Output of a DFT surrogate

compound	space group	theory	remark	highest-frequency Γ mode without LO–TO splitting [1/cm]
Ca1 S20 Si8 Sr3	P1, no. 1	ML-r²SCAN	without LO-TO splitting	623
Li5Mg2N3	R3m	ML-r²SCAN	without LO-TO splitting	694
CaTi$_2$O$_5$ (calcium titanium oxide)	Pnma, no. 62	ML-PBE0	without LO-TO splitting	949
Bi1 Cu2 F10 Mg1 Rb1	C2/c, no. 15	ML-r²SCAN	without LO-TO splitting	547
La$_2$LuIrO$_6$ (lanthanum lutetium iridium oxide)	P4/nmm, no. 129	ML-r²SCAN	without LO-TO splitting	692
Zn7Fe22O40	Pnnm	ML-r2SCAN+U	without LO-TO splitting	725
Ba$_3$NiMg$_4$F$_{16}$ (barium nickel magnesium fluoride)	Cm, no. 8	ML-r²SCAN	without LO-TO splitting	562
Sc6Co2Te	Immm	ML-r²SCAN	without LO-TO splitting	286
Cu2 F1 N1	I4$_1$/amd, no. 141	ML-r²SCAN	without LO-TO splitting	700
CrTa$_2$F$_{12}$ (chromium tantalum fluoride)	P$\bar{1}$, no. 2	ML-r2SCAN+U	without LO-TO splitting	731
Cs2Li3AlTe2Se2O14	P-1	ML-r²SCAN	without LO-TO splitting	929
MgFeInO$_4$ (magnesium iron indium oxide)	Imma, no. 74	ML-r2SCAN+U	without LO-TO splitting	654
RaAl$_2$S$_4$ (radium aluminum sulfide)	P2$_1$, no. 4	ML-r²SCAN	without LO-TO splitting	505
thallium indium disulfide	I$\bar{4}$2d, no. 122	ML-r2SCAN+rVV10	without LO-TO splitting	324
Sr2BeSi2O7	P-421m	ML-r²SCAN	without LO-TO splitting	1051
BiFePtO$_6$ (bismuth iron platinum oxide)	P$\bar{3}$1c, no. 163	ML-r2SCAN+U	without LO-TO splitting	616